Calculated results with some random noise added

## Cu2O (Pn-3m), migration of interstitial Co, cuprite, charge +1, unpaired electrons: 2
approximate r2SCAN results
remark: The search reached its limit of time before it had tried every likely hop, so a lower path is likelier than usual
migration energy (in all three dimensions): 0.66 eV

## BN (P63/mmc), Cr(i)(0), hexagonal
approximate HSE06 results
remark: At the highest saddle the closed shell isn't the lowest electronic state; If the spin changes on the way, to 4 unpaired electrons, the barrier in r2SCAN could be as low as 0.35 eV; If the spin changes on the way, to 4 unpaired electrons, the barrier in HSE06 could be as low as 0.19 eV; If the spin changes on the way, to 2 unpaired electrons, the barrier in r2SCAN in the smaller cell could be as low as 1.31 eV
diffusion barrier (within the (0 0 1) plane): 2.58 eV

## ZnTe (F-43m), interstitially diffusing He in the 0 charge state, zinc-blende
approximate r2SCAN results
kinetic barrier to long-range diffusion (in all three dimensions): 0.92 eV

## MoS2 (P63/mmc), interstitial Zr with charge 0, bulk 2H
approximate HSE06 results
remark: In r2SCAN a form with the displaced host atom further from the guest, or the host further rearranged, lies up to 0.3 eV below the lowest compact form
rate-limiting migration barrier (within the (0 0 1) plane): 1.36 eV

## SrTiO3 (I4/mcm), interstitial Cl diffusion, tetragonal, charge +1
approximate r2SCAN results
migration energy (in all three dimensions): 1.28 eV

## orthorhombic Si2N2O, interstitially diffusing F with charge -1
approximate HSE06 results
migration enthalpy (along [0 0 1]): 0.8 eV

## In2O3 (Ia-3), F migration by the vacancy mechanism, bixbyite, on O's site, paired with a vacancy of O, charge +3
approximate r2SCAN results
remark: The guest and the vacancy have formal charges of one sign, so they may repel, and be kept together only by the definition
migration barrier (in all three dimensions): 0.9 eV

## hcp Ti, Co substituting Ti and migrating via a Ti vacancy
approximate r2SCAN results
remark: The search reached its limit of time before it had tried every likely hop, so a lower path is likelier than usual
migration energy (in all three dimensions): 1.09 eV

## TiO2 (I41/amd), W in interstitial configuration in charge state +4, anatase
approximate r2SCAN results
rate-limiting migration barrier (in all three dimensions): 2.45 eV

## CaF2, Cr on interstitial sites with charge +1, fluorite-type, unpaired electrons: 5
approximate r2SCAN results
remark: r2SCAN's barrier changed by -0.31 eV from the smaller supercell to the larger, so it may not be converged in the cell's size
kinetic barrier to long-range diffusion (in all three dimensions): 1.46 eV

## Y3Al5O12 (Ia-3d), Ta migration by the interstitial mechanism, garnet, charge +2, unpaired electrons: 1
approximate HSE06 results
remark: By the program's test, r2SCAN's top is a crossing of two electronic states, and not a smooth saddle
rate-limiting migration barrier (in all three dimensions): 1.46 eV

## LaAlO3 (R-3c), interstitially diffusing Li with charge +1, rhombohedral
approximate r2SCAN results
migration barrier (in all three dimensions): 1.19 eV

## YOF (R-3m), Br migration by the interstitial mechanism, rhombohedral, charge +1
approximate r2SCAN results
kinetic barrier to long-range diffusion (in all three dimensions): 2.75 eV

## GaP (F-43m), cobalt migration by the interstitial mechanism, zinc-blende, charge +1, unpaired electrons: 2
approximate HSE06 results
activation energy for migration (in all three dimensions): 0.85 eV

## TiC (Fm-3m), migration of interstitial He, rock-salt
approximate r2SCAN results
migration enthalpy (in all three dimensions): 1.01 eV

## AlN (P63mc), Ca on the Al site paired with a Al vacancy carrying total charge -4, wurtzite
approximate r2SCAN results
remark: The guest and the vacancy have formal charges of one sign, so they may repel, and be kept together only by the definition
migration energy (within the (0 0 1) plane): 2.68 eV

## GeO2, Zn_i(+2), α-quartz
approximate r2SCAN results
diffusion barrier (along [0 0 1]): 0.05 eV

## Sc2O3 (Ia-3), lanthanum hopping via vacancies, bixbyite, on Sc's site, paired with a vacancy of Sc, charge -3
approximate r2SCAN results
migration barrier (in all three dimensions): 2.39 eV

## HfZrO4 (Pc), Zn migration by the interstitial mechanism, ordered ferroelectric, charge 0
approximate HSE06 results
hopping barrier for long-range diffusion (along [1 0 0]): 1.94 eV

## SiO2, interstitial Ag carrying total charge +1, α-quartz
approximate r2SCAN results
rate-limiting migration barrier (along [0 0 1]): 0.17 eV

## BeO (P63mc), Sb in interstitial configuration [-1], wurtzite
approximate r2SCAN results
migration barrier (within the (0 0 1) plane): 1.48 eV

## SiC, Ag in interstitial configuration with charge +1, 3C
approximate r2SCAN results
diffusion barrier (in all three dimensions): 0.94 eV

## hexagonal La2O3, 0 state of the C_O-V_O pair
approximate r2SCAN results
diffusion barrier (within the (0 0 1) plane): 0.83 eV

## InGaZnO4, +4 state of Sn atom at an interstitial site, ordered crystalline
approximate HSE06 results
remark: In r2SCAN a form with the displaced host atom further from the guest, or the host further rearranged, lies up to 0.9 eV below the lowest compact form
activation energy for migration (along [0 1 0]): 1.57 eV

## ZnSe (F-43m), Si on Zn moving with a neighbouring V_Zn [0], zinc-blende
approximate HSE06 results
long-range migration barrier (in all three dimensions): 2.46 eV

## Si, +2 state of Zn atom at an interstitial site, diamond-cubic
approximate r2SCAN results
long-range migration barrier (in all three dimensions): 0.54 eV

## HfSiO4 (I41/amd), Ru on interstitial sites with charge +2, zircon-type
approximate HSE06 results
remark: At the highest saddle the closed shell isn't the lowest electronic state; If the spin changes on the way, to 2 unpaired electrons, the barrier in r2SCAN could be as low as 1.84 eV; If the spin changes on the way, to 2 unpaired electrons, the barrier in HSE06 could be as low as 1.96 eV
migration enthalpy (along [0 0 1]): 2.46 eV

## SnO2 (P42/mnm), interstitial Li diffusion, rutile, charge +1
approximate r2SCAN results
migration barrier (along [0 0 1]): 0.01 eV

## SnO (P4/nmm), S_O-V_O pair, q = 0, tetragonal
approximate HSE06 results
remark: The lowest form's or the saddle's largest moves, in the smaller cell and then in HSE06, add up to over 0.8 Å, so HSE06's value is less sure
migration barrier (within the (0 0 1) plane): 1.44 eV

## CdTe (F-43m), -1 state of interstitial F atoms, zinc-blende
approximate HSE06 results
migration barrier (in all three dimensions): 0.53 eV

## YF3 (Pnma), Zn interstitial carrying total charge +2, orthorhombic
approximate r2SCAN results
migration energy (along [0 1 0]): 0.93 eV

## LiTaO3 (R3c), C substituting O and migrating via a O vacancy in the 0 charge state, rhombohedral
approximate r2SCAN results
remark: The lowest form's or the saddle's largest moves, in the smaller cell and then in HSE06, add up to over 0.8 Å, so HSE06's value is less sure
hopping barrier for long-range diffusion (within the (0 0 1) plane): 1.77 eV